ML-r2SCAN+rVV10 gives a Mo(110)/B-terminated NbB2(0001) stack (remark: this method failed a lab check) an ideal work of separation (W_sep) of 5.53 J/m2.
ML-r2SCAN+rVV10 gives Al(001) on Ta2C(01−11) (anti-CdI2 structure) (remark: this method failed a lab check) an ideal work of separation (W_sep) of 3.07 J/m2.
ML-r2SCAN+rVV10 gives Fe(110) on YF3(010) (β-YF3 structure) (remark: this method failed a lab check) an ideal work of separation (W_sep) of 0.56 J/m2.
ML-r2SCAN+rVV10 gives a Be(0001)/Ta2O5(111) stack (remark: this method failed a lab check) an ideal work of separation (W_sep) of 0.97 J/m2.
ML-r2SCAN+rVV10 predicts that a Pd(001)/AlN(10−10) stack (remark: this method failed a lab check) has an ideal work of separation (W_sep) of 2.68 J/m2.
ML-r2SCAN+rVV10 gives a Pt3Sn(111)/rutile-type GeO2(110) stack (remark: this method failed a lab check) an ideal work of separation (W_sep) of 1.01 J/m2.
ML-r2SCAN+rVV10 predicts that a Ca(111)/BeAl2O4(100) stack (remark: this method failed a lab check) has an ideal work of separation (W_sep) of 1.89 J/m2.
ML-r2SCAN+rVV10 predicts that an Ir(001)/Sb2O3(100) stack (remark: this method failed a lab check) has an ideal work of separation (W_sep) of 1.22 J/m2.
ML-r2SCAN+rVV10 gives Y(0001) on Pd2Si(0001) (Fe2P structure) (remark: this method failed a lab check) an ideal work of separation (W_sep) of 3.37 J/m2.
ML-r2SCAN+rVV10 gives CuAu(101) on Mo2C(111) (ζ-Fe2N structure) (remark: this method failed a lab check) an ideal work of separation (W_sep) of 2.90 J/m2.
ML-r2SCAN+rVV10 predicts that a Sr(111)/NaCl(110) stack (remark: this method failed a lab check) has an ideal work of separation (W_sep) of 0.42 J/m2.
ML-r2SCAN+rVV10 gives TiN(001) on NiSi(011) (MnP structure) (remark: this method failed a lab check) an ideal work of separation (W_sep) of 1.67 J/m2.